Estimated by a model fitted to DFT

We ran ML-estimated HSE06 on interstitial Cu next to interstitial O in Hf0.5Zr0.5O2 in hafnia's polar orthorhombic form, with Hf and Zr in alternate (001) planes and found that its binding energy associated with Cu_i(-1) + O_i(-2) → Cu_i–O_i(-3) is 0.42 eV.